formula, symmetry, theory, highest polar longitudinal frequency [cm-1]
PdCl2, C2/c, ML-r2SCAN and r2SCAN+rVV10, 352
AcInO3, Pnma, ML-PBEsol, 604
CoOs2F12, P-1, ML-r2SCAN+U and HSE06, 737
K5Hf2F13, C2/m, ML-r2SCAN, 560
HgPtF6, R-3, ML-r2SCAN, 630
La2Sc8In3Bi3O24, Pm, ML-r2SCAN, 721
Ag4TiSe4, I-42m, ML-r2SCAN+rVV10 and r2SCAN, 325
TeCdS2, Pna21, ML-r2SCAN and r2SCAN+rVV10, 337
CaAgP, P63/mmc, ML-r2SCAN and r2SCAN+rVV10, 303
Ba9Sc2Si6O24, R-3, ML-r2SCAN, 1038
ErSeCl, Pmmn, ML-r2SCAN and r2SCAN+rVV10, 284
CsLuTe2, P63/mmc, ML-r2SCAN and r2SCAN+rVV10, 158
CsMnP, Pbca, ML-r2SCAN+rVV10 and HSE06, 320
CdCl2, R-3m, ML-r2SCAN+rVV10 and r2SCAN, 251
KAl3Fe4F22, Cm, ML-r2SCAN+U and HSE06, 774
Na8SnN4, Fd-3m, ML-r2SCAN+rVV10 and r2SCAN, 559
BaYb6Si7O24, C2, ML-r2SCAN, 1124
LiBaPSe4, Ama2, ML-PBEsol+U, 455
LiLa2Sc2C3N4F5, Imm2, ML-r2SCAN, 2108
CuZnV2O7, C2, ML-r2SCAN and HSE06, 1013
KAsF6, R-3, ML-r2SCAN, 747
PrGaO3, P1, ML-r2SCAN, 707
Sn2Sb2O7, C2/m, ML-r2SCAN, 785
ordered CuSn0.5Si0.5S2, I-42m, ML-r2SCAN, 523
Bi2OS2, P-1, ML-r2SCAN and r2SCAN+rVV10, 585
ordered MnGe0.5Si0.5S2, Pmn21, ML-r2SCAN, 524
Ba4SbPO, I4mm, ML-r2SCAN and r2SCAN+rVV10, 322
olivine-type Mg2GeS4, -, ML-r2SCAN, 451
RbHTeO4, P21/c, ML-r2SCAN, 3111
Ag2ZnSiO4, I-4, ML-r2SCAN, 936
ordered Zr0.5Ti0.5Ag3F7, Aem2, ML-r2SCAN, 622
GaFeRuIO7, Fd-3m, ML-PBEsol+U, 693